HfMoC2 (No. 160); ML-r2SCAN, quasi-harmonic to first order; r2SCAN-calculated average linear thermal expansivity at T = 300 K: 4.7 ppm/°C
Hf3CoC (No. 63); ML-r2SCAN; average linear thermal expansion coefficient at 300 K: 6.8 ppm/°C
W4Al3 (No. 139); ML-r2SCAN, quasi-harmonic to first order; r2SCAN-calculated average linear thermal expansivity at T = 300 K: 6.6 ppm/°C
Al4AsP3 (P-43m); ML-r2SCAN, quasi-harmonic to first order; r2SCAN-calculated average linear thermal expansivity at T = 300 K: 3.7 ppm/°C
Ni3NbO6 (No. 14); ML-r2SCAN, quasi-harmonic to first order; r2SCAN-calculated average linear thermal expansivity at T = 300 K: 7.6 ppm/°C
La2Y2InGa2Pt (No. 63); ML-r2SCAN; average linear thermal expansion coefficient at 300 K: 12.3 ppm/°C
Zr2Se (No. 129); ML-r2SCAN+rVV10; average linear thermal expansion coefficient at 300 K: 9.6 ppm/°C
Bi2SeS2 (Pnma); ML-r2SCAN+rVV10, quasi-harmonic to first order; r2SCAN-calculated average linear thermal expansivity at T = 300 K: 16.7 ppm/°C
Sc9In16Pd7Au5 (P1); ML-r2SCAN; average linear thermal expansion coefficient at 300 K: 13.4 ppm/°C
Sr5Ir2Y (No. 140); ML-r2SCAN, quasi-harmonic to first order; r2SCAN-calculated average linear thermal expansivity at T = 300 K: 15.7 ppm/°C
La6Mg2CrC7 (No. 4); ML-r2SCAN, quasi-harmonic to first order; r2SCAN-calculated average linear thermal expansivity at T = 300 K: 8.6 ppm/°C
Ag5Nd4Pd4O16F (I-4); ML-r2SCAN, quasi-harmonic to first order; r2SCAN-calculated average linear thermal expansivity at T = 300 K: 9.5 ppm/°C